Surrogate-model predictions

surrogate HSE06 predicts that the complex formed by a Nb substitutional on La and a Ta substitutional on La in hexagonal La2O3 (No. 164) (remark: shallow levels aren't counted) has a (2-/3-) thermodynamic transition level above the valence band edge of 5.18 eV.
estimated HSE06 gives the complex formed by H in an interstitial position and vanadium in an interstitial position in beta-Si3N4 (No. 176) (remark: shallow levels aren't counted) a (3+/2+) thermodynamic transition level above the valence band edge of 1.38 eV.
surrogate HSE06 gives the complex formed by an Al substitutional on Si and an Al substitutional on Si in zinc blende SiC (remark: shallow levels aren't counted) a (0/-) thermodynamic transition level above the valence band edge of 0.28 eV.
ML-estimated HSE06 predicts that the complex formed by a Re substitutional on Si and a S substitutional on O in alpha-quartz SiO2 (remark: shallow levels aren't counted) has a (0/-) thermodynamic transition level above the valence band edge of 6.03 eV.
ML-estimated HSE06 gives the complex formed by a Mg substitutional on Zr and a Sn substitutional on Zr in baddeleyite (ZrO2) (remark: shallow levels aren't counted) a (2-/4-) thermodynamic transition level above the valence band edge of 4.45 eV.
ML-estimated HSE06 gives the complex formed by a Si substitutional on Al and a Ta substitutional on Al in theta-Al2O3 (remark: shallow levels aren't counted) a (-/2-) thermodynamic transition level above the valence band edge of 6.56 eV.
ML-HSE06 predicts that the complex formed by an Y substitutional on Hf and a native O interstitial in monoclinic HfO2 (No. 14) (remark: shallow levels aren't counted) has a (+/0) thermodynamic transition level above the valence band edge of 1.2 eV.
estimated HSE06 predicts that the complex formed by a F substitutional on N and C in an interstitial position in GaN (remark: shallow levels aren't counted) has a (+/0) thermodynamic transition level above the valence band edge of 2.36 eV.
surrogate HSE06 gives C on Al's site next to Li on La's site in rhombohedral LaAlO3 (R-3c) (remark: shallow levels aren't counted) a (+/0) thermodynamic transition level above the valence band edge of 0.8 eV.
ML-estimated HSE06 predicts that the complex formed by a B substitutional on Be and a C substitutional on Be in wurtzite BeO (remark: shallow levels aren't counted) has a (-/3-) thermodynamic transition level above the valence band edge of 7.68 eV.
ML-predicted HSE06 gives the complex formed by a Re substitutional on Ga and a Sr substitutional on In in ZnGaInO4 (No. 10) (an ordered alloy) (remark: shallow levels aren't counted) a (+/0) thermodynamic transition level above the valence band edge of 2.56 eV.
surrogate HSE06 gives the complex formed by a La substitutional on Sn and a Na substitutional on Sn in alpha-SnO (No. 129) (remark: shallow levels aren't counted) a (0/2-) thermodynamic transition level above the valence band edge of 0.61 eV.
ML-predicted HSE06 gives the complex formed by a C substitutional on O and Li in an interstitial position in ZnO (remark: shallow levels aren't counted) a (+/0) thermodynamic transition level above the valence band edge of 1.41 eV.
estimated HSE06 predicts that the complex formed by a Sr substitutional on Ge and a Zn substitutional on Ge in α-quartz GeO2 (No. 152) (remark: shallow levels aren't counted) has a (3-/4-) thermodynamic transition level above the valence band edge of 4.26 eV.
surrogate HSE06 gives the complex formed by substitutional F and H in an interstitial position in Ge (remark: shallow levels aren't counted) a (2+/0) thermodynamic transition level above the valence band edge of 0.3 eV.
ML-estimated HSE06 gives interstitial Cr next to interstitial Li in MgO (Fm-3m) (remark: shallow levels aren't counted) a (+/0) thermodynamic transition level above the valence band edge of 6.35 eV.
ML-predicted HSE06 predicts that the complex formed by a C substitutional on N and vanadium in an interstitial position in AlN (remark: shallow levels aren't counted) has a (+/0) thermodynamic transition level above the valence band edge of 3.49 eV.
ML-predicted HSE06 gives the complex formed by a W substitutional on Ga and an O monovacancy in monoclinic Ga2O3 (remark: shallow levels aren't counted) a (2+/+) thermodynamic transition level above the valence band edge of 2.45 eV.
ML-predicted HSE06 gives Be on B's site next to Na on B's site in h-BN (P63/mmc) (remark: shallow levels aren't counted) a (+/0) thermodynamic transition level above the valence band edge of 0.3 eV.
estimated HSE06 predicts that the complex formed by a Mn substitutional on Zr and a N substitutional on O in ordered Hf0.5Zr0.5O2 (No. 7) (an ordered alloy) (remark: shallow levels aren't counted) has a (6+/4+) thermodynamic transition level above the valence band edge of 0.76 eV.
surrogate HSE06 predicts that the complex formed by a P monovacancy and Na in an interstitial position in InP (remark: shallow levels aren't counted) has a (2+/0) thermodynamic transition level above the valence band edge of 0.8 eV.
ML-predicted HSE06 gives the complex formed by a C substitutional on W and Co in an interstitial position in 2H-WSe2 (remark: shallow levels aren't counted) a (+/0) thermodynamic transition level above the valence band edge of 0.13 eV.
ML-estimated HSE06 gives the complex formed by a Li substitutional on Sn and a native Sn interstitial in cassiterite (SnO2) (remark: shallow levels aren't counted) a (2+/+) thermodynamic transition level above the valence band edge of 1.38 eV.
ML-predicted HSE06 predicts that the complex formed by a Ga substitutional on Sc and a Zn substitutional on Sc in cubic Sc2O3 (No. 206) (remark: shallow levels aren't counted) has a (2+/+) thermodynamic transition level above the valence band edge of 0.36 eV.
ML-HSE06 gives the complex formed by substitutional Se and F in an interstitial position in C (No. 227) (remark: shallow levels aren't counted) a (+/0) thermodynamic transition level above the valence band edge of 3.57 eV.
estimated HSE06 predicts that the complex formed by a S substitutional on O and a Zr substitutional on In in bixbyite In2O3 (remark: shallow levels aren't counted) has a (7+/5+) thermodynamic transition level above the valence band edge of 0.53 eV.
surrogate HSE06 gives W on Ga's site next to interstitial Li in zinc-blende GaAs (F-43m) (remark: shallow levels aren't counted) a (3+/2+) thermodynamic transition level above the valence band edge of 0.06 eV.
ML-estimated HSE06 gives the complex formed by a Te substitutional on O and a Ti substitutional on Zr in ZrSiO4 (No. 141) (remark: shallow levels aren't counted) a (0/-) thermodynamic transition level above the valence band edge of 3.99 eV.
ML-HSE06 predicts that the complex formed by a N substitutional on O and a Nb substitutional on Hf in HfSiO4 (No. 141) (remark: shallow levels aren't counted) has a (0/-) thermodynamic transition level above the valence band edge of 4.57 eV.
estimated HSE06 gives the complex formed by Fe in an interstitial position and Mn in an interstitial position in GaSb (remark: shallow levels aren't counted) a (+/0) thermodynamic transition level above the valence band edge of 0.51 eV.
surrogate HSE06 gives the complex formed by a Sn substitutional on Y and a W substitutional on Y in cubic Y2O3 (remark: shallow levels aren't counted) a (2+/0) thermodynamic transition level above the valence band edge of 3.62 eV.
ML-HSE06 predicts that the complex formed by N in an interstitial position and vanadium in an interstitial position in Si (remark: shallow levels aren't counted) has a (+/0) thermodynamic transition level above the valence band edge of 0.7 eV.